formula  theory  valence band lineup (CdF2 measured from Ba3Nb2O8) [eV]
CdF2 (111) [Fm-3m]/Ba3Nb2O8 (0001) [R-3m] heterostructure  ML-r²SCAN+rVV10 with HSE06 band edges  -3.33